Machine-learning estimates, not calculations

The Al$_{Hf}$–Sr$_{Hf}$ complex in monoclinic HfO$_2$ was studied in ML-predicted DFT-HSE06, where its binding energy (positive if they attract) (between neutral defects) equals 1.73 eV.
Within ML-estimated DFT-HSE06, the Li$_{Ge}$–Mo$_{Ge}$ complex in rutile GeO$_2$ (No. 136) is found to have a binding energy (positive if they attract) (Li_Ge(-1) + Mo_Ge(+2) → Li_Ge–Mo_Ge(+1)) of 1.63 eV.
The F$_{O}$–Si$_{O}$ complex in baddeleyite (ZrO$_2$) was studied in ML-estimated DFT-HSE06, where its binding energy (positive if they attract) (F_O(+1) + Si_O(+6) → F_O–Si_O(+7)) equals -0.67 eV.
Within ML-DFT-HSE06, the Mg$_{Si}$–Sn$_{Si}$ complex in 4H-SiC (No. 186) is found to have a binding energy (positive if they attract) (Fermi level at the conduction band's bottom) of -0.09 eV.